Approximate values from a learned model (not first-principles results)

When Ba3 Bi1 Te4 in I4/mmm is calculated with ML-HSE06 hybrid DFT, the predicted energy gap is 0.0 eV.

When CaCr2Te4 in Fd-3m is calculated with ML-HSE06 hybrid DFT, the predicted energy gap is 1.0 eV.

We ran ML-DD-RSH-CAM with spin-orbit coupling on Bi3 Sb1 Se6 in P21/c and found that its predicted energy gap is 0.9 eV.

When BaAl6O4N4 in C2/c is calculated with ML-HSE06 hybrid DFT, the predicted energy gap is 4.8 eV.

We ran ML-HSE06 hybrid DFT on Bi1 Li1 Mg2 Te1 in I212121 and found that its predicted energy gap is 1.9 eV.

We ran ML-HSE06 hybrid DFT on Fe6 O34 Os3 Sr18 in C2/m and found that its predicted energy gap is 1.2 eV.

We ran ML-HSE06 hybrid DFT on Ba1 H18 La2 Rb3 Rh3 in F-43m and found that its predicted energy gap is 2.2 eV.

When Ga3 Hf3 N1 Na4 O14 in P-1 is calculated with ML-HSE06 hybrid DFT, the predicted energy gap is 4.5 eV.

We ran ML-HSE06 hybrid DFT on S1 Sc1 Si1 Y1 in Cmcm and found that its predicted energy gap is 0.0 eV.

When O10 Sn1 Ti4 in P42/mnm is calculated with ML-HSE06 hybrid DFT, the predicted energy gap is 3.3 eV.

We ran ML-HSE06 hybrid DFT on CaSr3Mg8P8 in P2/m and found that its predicted energy gap is 2.0 eV.

When As1 Cr1 S3 in Amm2 is calculated with ML-HSE06 hybrid DFT, the predicted energy gap is 1.0 eV.

When Se6 Ta3 Y1 in P63/mcm is calculated with ML-HSE06 hybrid DFT, the predicted energy gap is 0.7 eV.

When Cs2LiAl3F12 in Fmm2 is calculated with ML-HSE06 hybrid DFT, the predicted energy gap is 9.5 eV.

When MgZn2Te3 in Cc is calculated with ML-HSE06 hybrid DFT, the predicted energy gap is 2.6 eV.

When C10H12N2O11S2U in P-1 is calculated with ML-HSE06 hybrid DFT, the predicted energy gap is 3.7 eV.

We ran ML-DD-RSH-CAM with spin-orbit coupling on MnH24C22N6O11 in P21/c and found that its predicted energy gap is 4.9 eV.

When Ce3 K3 Pu1 S8 in R-3m is calculated with ML-HSE06 hybrid DFT, the predicted energy gap is 1.0 eV.

We ran ML-HSE06 hybrid DFT on GeB3H5C3I in Cmme and found that its predicted energy gap is 3.4 eV.

When S5 Se1 Y4 in Imma is calculated with ML-HSE06 hybrid DFT, the predicted energy gap is 1.8 eV.

When In7Se10 in Cmcm is calculated with ML-HSE06 hybrid DFT, the predicted energy gap is 1.1 eV.

When lithium borocarbide in P63/mmc is calculated with ML-HSE06 hybrid DFT, the predicted energy gap is 1.4 eV.

We ran ML-HSE06 hybrid DFT on Pt8BiSb7 in F-43m and found that its predicted energy gap is 0.0 eV.

When Bi1 Ga2 K1 Li1 Te5 in P4/mmm is calculated with ML-HSE06 hybrid DFT, the predicted energy gap is 0.0 eV.

We ran ML-HSE06 hybrid DFT on Ti6Mo2N9 in Immm and found that its predicted energy gap is 0.0 eV.

When RbCoTe2 in P-3m1 is calculated with ML-HSE06 hybrid DFT, the predicted energy gap is 1.0 eV.

We ran ML-HSE06 hybrid DFT on Zn2MnSnO6 in Pc and found that its predicted energy gap is 3.0 eV.

When Ge11WTe8S4 in P3m1 is calculated with ML-HSE06 hybrid DFT, the predicted energy gap is 0.2 eV.

When Cd1 Cl16 H4 Mn1 Si1 Zn1 in C2/m is calculated with ML-HSE06 hybrid DFT, the predicted energy gap is 3.4 eV.

When Co1 Ga1 S7 Tb3 in P63 is calculated with ML-HSE06 hybrid DFT (remark: 4f levels left out), the predicted energy gap is 2.2 eV.

When Nb2O5 in Immm is calculated with ML-HSE06 hybrid DFT, the predicted energy gap is 3.3 eV.

We ran ML-HSE06 hybrid DFT on C1 Ge4 Mo1 N14 Th4 in P-4 and found that its predicted energy gap is 2.6 eV.